Estimated by a model fitted to DFT

surrogate r2SCAN+rVV10 gives F-43m InP(100) on Fm-3m PbSe(110) a work of separation of 0.83 J m-2.